crystal	space group	method	result
tetragonal Rh₈Cu	I4/mmm, tetragonal	ML-DFT-r2SCAN	permittivity at 633 nm (ε2) 30.3
orthorhombic ZrHgS₃	Pca2₁, orthorhombic	ML-DFT-r2SCAN	Young's modulus 49.3 GPa
BaAl2Te4	I422	ML-r2SCAN+rVV10 shifted to the HSE06 gap	estimated onset above band gap 0.872 eV
trigonal RbAg₃HgC₆N₆	P312, trigonal	ML-DFT-r2SCAN	distance to the next valence band 0.006 eV
tetragonal Au₃Se	I4₁/acd, tetragonal	ML-DFT-r2SCAN	absorption of a small sphere in water (400 to 700 nm) 13.1 μm²/μm³
orthorhombic NiCo₂S₄ (nickel cobalt sulfide)	Imma, orthorhombic	ML-DFT-r2SCAN	absorption of a small sphere in water (700 to 1350 nm) 5.88 μm²/μm³
TiAl3-type Ga₃Nb	-	ML-DFT-r2SCAN	rms Fermi velocity 4.25 ×10⁵ m/s
tetragonal Zr₃ScC₄	I4/mmm, tetragonal	ML-DFT-r2SCAN	mean interband ε2 from 800 to 2500 nm 23.3
V4FeNi3	P4/mmm	ML-DFT-r2SCAN	elastic constant (C66) 51.2 GPa
Er3Ga2Hg2Pd2Rh3	P-1	ML-DFT-r2SCAN	resistivity times mean free path along worst axis 25.4 ×10⁻¹⁶ Ω m²
rhombohedral GaMgLiF₆	R3c, rhombohedral	ML-DFT-r2SCAN	electron density of states mass 0.61 m_e
hexagonal AuPd₂Sr₃Sc₃	P6̄2m, hexagonal	ML-DFT-r2SCAN	reflectance (633 nm) 56.6 %